# Surrogate-model predictions (not simulated directly)

Crystal	Symmetry	Functional	Remark	Result
Y3CeO	Pm-3m	ML-r2SCAN+rVV10	-	vibrational free energy (1000 K) -427 meV/atom
La4GaNi6Sn	#194	ML-r²SCAN	-	interband ε2 (1.25 eV) 32.4
Y2AgAu3Sb4	#115	ML-r²SCAN	-	elastic constant (C11) 99 GPa
ErPt3 on top of Si(110)	-	ML-r2SCAN with HSE06 band edges	this method failed a lab check; 4f levels left out	hole barrier 0.48 eV
CaY(BO3)2	#148	ML-r²SCAN	-	reflectance (550 nm) 5.0 %
Y3Se	#166	ML-r2SCAN+rVV10	-	reflectance (633 nm) 45.2 %
Mg5Mn5Br8Cl12	Cmc21	ML-r2SCAN+U+rVV10	-	distance to the next conduction band of its spin 0.02 eV
Sc6Pt2O	#14	ML-r²SCAN	-	cohesive energy with spin-orbit coupling 5.55 eV/atom
MnSi4Cu	#216	ML-r²SCAN	-	states at Fermi level 0.265 per eV per atom
CaCuSb	F-43m	ML-r²SCAN	-	rms Fermi velocity 3.14 ×10⁵ m/s
Mg2PO3	#164	ML-GW (G0W0 from r2SCAN)	-	predicted least direct gap 4.46 eV
Ca3Ta4Nb2Sb12	#8	ML-r²SCAN	-	longitudinal sound speed 3.91 km/s